Estimates for ideal, clean interfaces

Hf (0001) on a B-terminated aluminium diboride-structured ScB₂ (112̄1) substrate / ML-r2SCAN+rVV10 (remark: this method has passed no lab check, and failed one on pairs that react) / interfacial cleavage energy 4.99 J/m^2
hexagonal LiPd (101̄1) covered by tetragonal WSi₂ (101) / ML-r2SCAN+rVV10 / work of separation (WoS) 2.86 J/m^2
perovskite YScO₃ (100) covered by AlB2-type YSi₂ (101̄1) / ML-r2SCAN+rVV10 (remark: this method failed a lab check: work of separation) / work of separation (WoS) 1.39 J/m^2
hexagonal Ti (0001) covered by γ′-Cu₃Al (100) / ML-r2SCAN+rVV10 / work of separation (WoS) 3.95 J/m^2
fluorite-type NiSi₂ (111) covered by hexagonal YCu₅ (101̄0) / ML-r2SCAN+rVV10 / work of separation (WoS) 2.72 J/m^2
1T-PtTe₂ (0001) covered by cubic V₃Ge (111) / ML-r2SCAN+rVV10 / work of separation (WoS) 2.64 J/m^2
tetragonal Cu₂HgGeS₄ (001) covered by monoclinic ZrSe₃ (001) / ML-r2SCAN+rVV10 / work of separation (WoS) 0.34 J/m^2
hexagonal YGa₂ (101̄1) covered by B₂₇-TiB (001) / ML-r2SCAN+rVV10 / work of separation (WoS) 2.86 J/m^2
Au (001) on an ilmenite-structured ZnTiO₃ (101̄4) substrate / ML-r2SCAN+rVV10 (remark: this method failed a lab check: a work of adhesion's change between two substrates) / interfacial cleavage energy 0.78 J/m^2
cubic V₃Ge (111) covered by hexagonal Mg (0001) / ML-r2SCAN+rVV10 / work of separation (WoS) 2.34 J/m^2
C15 NdMg₂ (111) covered by cubic RuAl (110) / ML-r2SCAN+rVV10 / work of separation (WoS) 3.13 J/m^2
orthorhombic Pd₇Se₄ (110) covered by orthorhombic CoB (001) / ML-r2SCAN+rVV10 / work of separation (WoS) 3.23 J/m^2
cubic SrTe (100) covered by orthorhombic InPO₄ (011) / ML-r2SCAN+rVV10 / work of separation (WoS) 0.78 J/m^2
Cmcm BaPd(010) on I41/amd NbBO4(110) / ML-r2SCAN+rVV10 (remark: this method failed a lab check: work of separation) / work of separation (WoS) 1.07 J/m^2
Pnma ZrGe(001) on P63mc InN(10-10) / ML-r2SCAN+rVV10 (remark: this method failed a lab check: work of separation) / work of separation (WoS) 1.9 J/m^2
Cu (111) on a B-terminated aluminium diboride-structured MgB₂ (0001) substrate / ML-r2SCAN+rVV10 (remark: this method has passed no lab check, and failed one on pairs that react) / interfacial cleavage energy 4.03 J/m^2
monoclinic SrAl₄O₇ (001) covered by C15 YRh₂ (110) / ML-r2SCAN+rVV10 (remark: this method failed a lab check: work of separation) / work of separation (WoS) 1.91 J/m^2
Ta (110) on a Sn-terminated orthorhombic perovskite-structured CaSnO₃ (010) substrate / ML-r2SCAN+rVV10 (remark: this method failed a lab check: a work of adhesion's change between two substrates) / interfacial cleavage energy 3.97 J/m^2
cubic antiperovskite Ca₃PN (110) covered by hexagonal LaSeF (101̄2) / ML-r2SCAN+rVV10 / work of separation (WoS) 1.36 J/m^2
rhombohedral Ni₃C (011̄2) covered by tetragonal Ta₅Si₃ (110) / ML-r2SCAN+rVV10 / work of separation (WoS) 4.88 J/m^2
hexagonal Ho (101̄0) covered by cubic LuRh₂ (100) / ML-r2SCAN+rVV10 / work of separation (WoS) 3.91 J/m^2
Im-3m W(111) on Fm-3m NdTe(100) / ML-r2SCAN+rVV10 / work of separation (WoS) 2.2 J/m^2
MAX-phase V₂GaC (0001) covered by cubic RuAl (111) / ML-r2SCAN+rVV10 / work of separation (WoS) 5.29 J/m^2
orthorhombic SiSe₂ (010) covered by antiperovskite Ti₃AlN (100) / ML-r2SCAN+rVV10 (remark: this method failed a lab check: work of separation) / work of separation (WoS) 2.01 J/m^2
hexagonal Nb₃Se₄ (112̄0) covered by tetragonal Nb₄N₅ (100) / ML-r2SCAN+rVV10 / work of separation (WoS) 1.2 J/m^2
Fm-3m LiF(100) on Cmce Ba2PdF6(100) / ML-r2SCAN+rVV10 / work of separation (WoS) 0.3 J/m^2
rhombohedral LaCuO₂ (011̄2) covered by rhombohedral CuGaO₂ (011̄2) / ML-r2SCAN+rVV10 / work of separation (WoS) 1.29 J/m^2
Sn (100) on a fluorite-structured CeO₂ (110) substrate / ML-r2SCAN+rVV10 (remark: this method failed a lab check: a work of adhesion's change between two substrates) / interfacial cleavage energy 1.03 J/m^2
half-Heusler LiAlGe (110) covered by tetragonal Bi₂O₂Se (103) / ML-r2SCAN+rVV10 / work of separation (WoS) 1.45 J/m^2
rhombohedral Sb₂Te₃ (0001) covered by marcasite-type CuSe₂ (010) / ML-r2SCAN+rVV10 (remark: this method failed a lab check: work of separation) / work of separation (WoS) 0.32 J/m^2
SnSe (100) (Pnma) covered by rhombohedral SmSI (0001) / ML-r2SCAN+rVV10 / work of separation (WoS) 0.23 J/m^2
rock-salt LiF (100) covered by δ-ZnCl₂ (010) / ML-r2SCAN+rVV10 / work of separation (WoS) 0.32 J/m^2